Calculated results with some random noise added

When the nitrogen-aluminum pair (N_O–Al_Zr) in ZrHfO4 in Pc, monoclinic (an ordered alloy) is calculated with approximate HSE06, the pair binding energy for Al_Zr (q = -1) + N_O (q = +2) -> (Al_Zr–N_O) (q = +1) (energy released on pairing) is 1.56 eV.
When Sn on In's site next to a vacancy of Zn in InGaZnO4 in P2/m (an ordered alloy) is calculated with approximate HSE06 (remark: the host may rearrange around Sn_In–v_Zn(+1); Sn_In–v_Zn can rearrange into a lower defect; the host may rearrange around v_Zn(0)), the pair binding energy for Sn_In (q = +1) + V_Zn (q = 0) -> (Sn_In–V_Zn) (q = +1) (energy released on pairing) is 0.29 eV.
When the phosphorus-boron pair (P_Si–B_Si) in sinoite (Si2N2O) is calculated with approximate HSE06 (remark: some electrons of B_Si–P_Si(-4) may be the host's own; B_Si–P_Si(-4) may not be converged; the host may rearrange around B_Si–P_Si(-4); some electrons of P_Si(-3) may be the host's own), the pair binding energy for B_Si (q = -1) + P_Si (q = -3) -> (B_Si–P_Si) (q = -4) (energy released on pairing) is -1.69 eV.
When the rhenium-oxygen pair (Re_W–O_Se) in 2H-WSe2 is calculated with approximate HSE06 (remark: the donor level of Re_W is probably too deep), the pair binding energy for neutral defects (energy released on pairing) is -0.31 eV.
We ran approximate HSE06 on As on Si's site next to B on C's site in 4H-SiC in P63mc and found that its pair binding energy for As_Si (q = +1) + B_C (q = 0) -> (As_Si–B_C) (q = +1) (energy released on pairing) is 0.81 eV.
When the hydrogen-vacancy pair (H_i–V_Sr) in antiferrodistortive TiSrO3 is calculated with approximate HSE06 (remark: sensitive to the host's soft mode; the perfect host can distort, which the reference lacks; the host may rearrange around v_Sr–H_i(+1); the host may rearrange around v_Sr(0)), the pair binding energy for V_Sr (q = 0) + H_i (q = +1) -> (V_Sr–H_i) (q = +1) (energy released on pairing) is 1.34 eV.
When F on O's site next to a vacancy of La in hexagonal La2O3 in P-3m1 is calculated with approximate HSE06 (remark: F_O–v_La can rearrange into a lower defect), the pair binding energy for F_O (q = -1) + V_La (q = -3) -> (F_O–V_La) (q = -4) (energy released on pairing) is 0.2 eV.
When the vacancy-nitrogen pair (V_O–N_O) in alpha-Al2O3 is calculated with approximate HSE06, the pair binding energy for N_O (q = -1) + V_O (q = 0) -> (N_O–V_O) (q = -1) (energy released on pairing) is 0.55 eV.
When the silicon-oxygen pair (Si_N–O_N) in β-Si3N4 is calculated with approximate HSE06, the pair binding energy for Fermi level at the valence band maximum (energy released on pairing) is -1.18 eV.
We ran approximate HSE06 on the hydrogen-beryllium pair (H_i–Be_Ga) in GaAs and found that its pair binding energy for neutral defects (energy released on pairing) is 2.5 eV.
When Cl on Te's site next to interstitial H in zinc-blende CdTe in F-43m is calculated with approximate HSE06, the pair binding energy for Cl_Te (q = +1) + H_i (q = -1) -> (Cl_Te–H_i) (q = 0) (energy released on pairing) is 1.04 eV.
When the chlorine-carbon pair (Cl_S–C_S) in molybdenite (MoS2) in P6_3/mmc, hexagonal is calculated with approximate HSE06, the pair binding energy for C_S (q = -1) + Cl_S (q = +1) -> (C_S–Cl_S) (q = 0) (energy released on pairing) is 0.68 eV.
When the tin-antimony pair (Sn_Ge–Sb_Ge) in Ge is calculated with approximate HSE06, the pair binding energy for Sb_Ge (q = +1) + Sn_Ge (q = 0) -> (Sb_Ge–Sn_Ge) (q = +1) (energy released on pairing) is 0.09 eV.
When the gallium-calcium pair (Ga_i–Ca_Ga) in GaN is calculated with approximate HSE06, the pair binding energy for neutral defects (energy released on pairing) is 4.11 eV.
When F on O's site next to a vacancy of Sc in cubic Sc2O3 in Ia-3 is calculated with approximate HSE06 (remark: the host may rearrange around F_O–v_Sc(+2); the host may rearrange around v_Sc(+1)), the pair binding energy for F_O (q = +1) + V_Sc (q = +1) -> (F_O–V_Sc) (q = +2) (energy released on pairing) is 0.45 eV.
We ran approximate HSE06 on a vacancy of Al next to a vacancy of As in zinc-blende AlAs in F-43m (remark: v_Al can rearrange into a lower defect) and found that its pair binding energy for Fermi level in the middle of the gap (energy released on pairing) is 2.56 eV.